ScTi5C4N2 (P-3m1), (20-21) surface by ML-DFT (r2SCAN) -> surface energy 1.93 J/m2
ScVO4 (I41/amd), In on Sc's site, in the growth that favours it most by ML-r2SCAN with HSE06 band edges (remark: further charges may be stable) -> formation energy with Fermi level in mid gap 0.38 eV